Surrogate-model predictions

| Formula | Theory | Remark | Work of separation [J m-2] |
|---|---|---|---|
| Pm-3m MgPd(111) on F-43m AlSb(111)B | ML-estimated r²SCAN+rVV10 | this method failed a lab check: work of separation | 2.5 |
| P6₃/mmc Cd (0001) on a P6₃/mmc NiAs (101̄1) substrate | ML-estimated r²SCAN+rVV10 | - | 1.7 |